Learned estimates of DFT results (not first-principles results)

ML-r²SCAN with HSE06 band edges predicts that Al on Zr's site in Ca2Zr7O16 (P-4b2) (remark: further charges may be stable) has an acceptor ionization energy (0/-1) of 1.14 eV.
ML-r²SCAN with HSE06 band edges predicts that a carbon-for-oxygen substitution (C<sub>O</sub>) in lanthanum oxide (La<sub>2</sub>O<sub>3</sub>) (P-3m1) (remark: further charges may be stable) has an acceptor ionization energy (0/-1) of 2.93 eV.
ML-r²SCAN with HSE06 band edges gives Li on Zn's site in RbZn2(HPO4)(PO4) (P-1) (remark: further charges may be stable) an acceptor ionization energy (0/-1) of 2.01 eV.
ML-DD-RSH-CAM predicts that a palladium-for-hafnium substitution (Pd<sub>Hf</sub>) in Er<sub>2</sub>HfS<sub>5</sub> (Pnma) (remark: further charges may be stable; 4f levels left out) has an acceptor ionization energy (0/-1) of 0.83 eV.
ML-r²SCAN with HSE06 band edges gives a nitrogen-for-sulfur substitution (N<sub>S</sub>) in BiIrS (P2<sub>1</sub>3) (remark: further charges may be stable) an acceptor ionization energy (0/-1) of 0.61 eV.
ML-HSE06 gives La on V's site in Ga14AlVO24 (P1) (remark: further charges may be stable) an acceptor ionization energy (0/-1) of 2.69 eV.
ML-HSE06 gives a copper-for-beryllium substitution (Cu<sub>Be</sub>) in Be<sub>2</sub>MgS<sub>3</sub> (Cc) (remark: further charges may be stable) an acceptor ionization energy (0/-1) of 1.54 eV.
ML-r²SCAN+rVV10 with HSE06 band edges predicts that Ga vacancy in LaGaSe2 (R-3m) (remark: further charges may be stable) has an acceptor ionization energy (0/-1) of 0.01 eV.
ML-r²SCAN+rVV10 with HSE06 band edges predicts that a tungsten-for-vanadium substitution (W<sub>V</sub>) in Ag<sub>3</sub>S<sub>4</sub>V (P-43m) (remark: further charges may be stable) has an acceptor ionization energy (0/-1) of 1.90 eV.
ML-HSE06 predicts that a magnesium-for-lanthanum substitution (Mg<sub>La</sub>) in La<sub>4</sub>O<sub>7</sub>Se<sub>3</sub>Si<sub>2</sub> (I4<sub>1</sub>/amd) (remark: further charges may be stable) has an acceptor ionization energy (0/-1) of 0.44 eV.
ML-DD-RSH-CAM gives a tantalum-for-hafnium substitution (Ta<sub>Hf</sub>) in Hf<sub>2</sub>O<sub>5</sub>Se<sub>2</sub>Y<sub>2</sub> (I4/mmm) (remark: further charges may be stable) an acceptor ionization energy (0/-1) of 3.15 eV.
ML-DD-RSH-CAM gives P vacancy in Ag3BP2 (P21/c) (remark: further charges may be stable) an acceptor ionization energy (0/-1) of 0.77 eV.